A fitted model's guesses (not calculations)

crystalline PtV on amorphous Al2O3 with 4.5 O/nm² between them; ML-DFT-r2SCAN (remark: a learned potential made the glass; this method failed a lab check); effective work function 5.0 eV
Os3Hf deposited on a-ZrO2, interfacial oxygen 4.5 nm⁻²; ML-DFT-r2SCAN (remark: a learned potential made the glass; this method failed a lab check); effective work function 4.2 eV
AgPt deposited on a-SiO2; ML-DFT-r2SCAN (remark: a learned potential made the glass; this method failed a lab check); effective work function 4.1 eV
crystalline Mo3Ru deposited on a-HfSiO4, interfacial oxygen 2 nm⁻²; ML-DFT-r2SCAN (remark: a learned potential made the glass; this method failed a lab check); effective work function 4.5 eV